Estimates, from a fitted model

Each compound, then its ML-estimated highest phonon frequency [wavenumbers]
BaCo0.95Ni0.05S2: 370
CuN$_2$Rb: 1578
Mg2MnH6: 1853
Al6P: 414
CaBiO$_5$N: 1331
BrN (I4/mmm, tetragonal): 996
CdO$_6$SSr$_2$: 1066
NAuC$_2$: 2495
CaB$_4$O$_7$: 1284
Fe$_{0.37}$Cu$_{0.63}$Se (iron copper selenide): 257
Er$_2$H$_2$O$_5$Sr$_3$: 1178
NdMoAu2Cl13: 435
Mo-Sn compound MoSn$_2$: 237
Tb$_2$PFeO$_6$: 913
BaGeS2O: 779
K-Cu-Yb compound KCuYb$_2$: 158
CrSeBr: 294
Cu$_2$TeSe$_3$: 222
ZnV$_{0.06}$P$_{0.94}$O$_3$: 1162
TmP (thulium phosphide): 238
Hg$_4$PbI$_6$ (mercury lead iodide): 171
MgKH$_4$SO$_6$F (P2$_1$/m, monoclinic): 3036
CaTiGe$_3$O$_9$: 926
Cd$_2$Ge (cadmium germanide): 144
LaSi$_{0.2}$Ge$_{0.8}$Pt (I4$_1$md, tetragonal): 294
Dy2Mo3S6O30: 1351
Ba$_2$AgB$_3$ (barium silver boride): 803
Cs$_3$NbSe$_8$ (cesium niobium selenide): 309
PFeWO$_7$: 1267
TaTlSn3O9: 846
H$_2$Se$_4$: 1587
Na0.98K0.02ZnF3: 514